Estimates from a network trained on simulations for materials that may not exist.

[ML-r2SCAN+D3] GaGeO glass (atomic ratio Ga:Ge:O = 22:20:58) (remark: a learned potential made the glass): E_form = -2.07 eV per atom
[ML-r²SCAN] amorphous As65Sr27Ti8 oxynitride with 9% N (remark: a learned potential made the glass): E_form = -2.21 eV per atom
[ML-r2SCAN+D3] amorphous Ge42Te45S13 (remark: a learned potential made the glass): E_form = -0.01 eV per atom
[ML-r²SCAN] Si–Ti–O–N glass (33.4 at.% Si, 2.9 at.% Ti, 45.9 at.% O and 17.8 at.% N) (remark: a learned potential made the glass): E_form = -2.31 eV per atom
[ML-r²SCAN] amorphous As69Ti31 oxynitride with 37% N (remark: a learned potential made the glass): E_form = -1.55 eV per atom
[ML-r²SCAN] amorphous Ta56Si36Sr8 oxynitride with 23% N (remark: a learned potential made the glass): E_form = -2.48 eV per atom
[ML-r²SCAN] La22.3Al8.5Si7.7O61.5 glass (remark: a learned potential made the glass): E_form = -3.46 eV per atom
[ML-r²SCAN] amorphous Sb74Ti26 oxide (remark: a learned potential made the glass): E_form = -2.02 eV per atom
[ML-r²SCAN] amorphous La37Si37Ta26 oxynitride with 23% N (remark: a learned potential made the glass): E_form = -2.78 eV per atom
[ML-r2SCAN+D3] SiSbTeS glass (atomic ratio Si:Sb:Te:S = 24:6:31:39) (remark: a learned potential made the glass): E_form = -0.34 eV per atom
[ML-r²SCAN] amorphous As91Ti9 oxynitride with 16% N (remark: a learned potential made the glass): E_form = -1.66 eV per atom
[ML-r2SCAN+D3] amorphous Ge48As13Si4Se35 (remark: a learned potential made the glass): E_form = -0.05 eV per atom
[ML-r2SCAN+D3] amorphous As17S83 (remark: a learned potential made the glass): E_form = 0.02 eV per atom
[ML-r²SCAN] amorphous La52Al25Ti12Si11 oxide (remark: a learned potential made the glass): E_form = -3.43 eV per atom
[ML-r²SCAN] amorphous Al55Y30Ta15 oxide (remark: a learned potential made the glass): E_form = -3.30 eV per atom
[ML-r²SCAN] Si25La6.8Mg3.9O64.2 glass (remark: a learned potential made the glass): E_form = -3.08 eV per atom
[ML-r2SCAN+D3] amorphous Ge13Sb11Fe4Te72 (remark: a learned potential made the glass): E_form = 0.03 eV per atom
[ML-r²SCAN] Si–Al–O–N glass (29.1 at.% Si, 9.7 at.% Al, 37.9 at.% O and 23.2 at.% N) (remark: a learned potential made the glass): E_form = -2.16 eV per atom
[ML-r²SCAN] amorphous Mg49Si31Al20 oxide (remark: a learned potential made the glass): E_form = -2.97 eV per atom
[ML-r²SCAN] Ta19.2Si9.1Y2.1O69.5 glass (remark: a learned potential made the glass): E_form = -2.98 eV per atom
[ML-r²SCAN] Si–Al–Sc–O–N glass (28.4 at.% Si, 8.5 at.% Al, 1.9 at.% Sc, 38.5 at.% O and 22.6 at.% N) (remark: a learned potential made the glass): E_form = -2.21 eV per atom
[ML-r2SCAN+D3] SiSbTeS glass (atomic ratio Si:Sb:Te:S = 10:26:30:34) (remark: a learned potential made the glass): E_form = -0.23 eV per atom
[ML-r2SCAN+D3] GeTeS glass (atomic ratio Ge:Te:S = 22:4:74) (remark: a learned potential made the glass): E_form = -0.15 eV per atom
[ML-r2SCAN+D3] amorphous Ge13Si4S83 (remark: a learned potential made the glass): E_form = -0.14 eV per atom
[ML-r2SCAN+D3] GeTeSe glass (atomic ratio Ge:Te:Se = 9:86:5) (remark: a learned potential made the glass): E_form = 0.09 eV per atom
[ML-r²SCAN] Al–Sr–Ti–O–N glass (17.4 at.% Al, 15.2 at.% Sr, 10.9 at.% Ti, 43.5 at.% O and 13 at.% N) (remark: a learned potential made the glass): E_form = -2.70 eV per atom
[ML-r²SCAN] Si–Al–Sc–O–N glass (20.9 at.% Si, 13.4 at.% Al, 5.1 at.% Sc, 42.4 at.% O and 18.2 at.% N) (remark: a learned potential made the glass): E_form = -2.46 eV per atom
[ML-r2SCAN+D3] GeTeS glass (atomic ratio Ge:Te:S = 25:60:15) (remark: a learned potential made the glass): E_form = 0.00 eV per atom
[ML-r²SCAN] amorphous Si65Y35 oxynitride with 30% N (remark: a learned potential made the glass): E_form = -2.62 eV per atom
[ML-r²SCAN] Si14.4Sr14.4La11.2O60 glass (remark: a learned potential made the glass): E_form = -3.32 eV per atom
[ML-r2SCAN+D3] amorphous Ge42Si12As8Se38 (remark: a learned potential made the glass): E_form = -0.08 eV per atom
[ML-r2SCAN+D3] Si3Te7 glass (remark: a learned potential made the glass): E_form = 0.02 eV per atom